## Hf2AgC (Cmcm)
ML-r²SCAN results
C33: 283 GPa

## intermetallic PtAl14Sn (Amm2)
ML-r²SCAN results
C33: 132 GPa

## Ca2SnBiN (P4/mmm)
ML-r²SCAN results
C33: 142 GPa

## Mn3AgGa (C2)
ML-r²SCAN results
C33: 156 GPa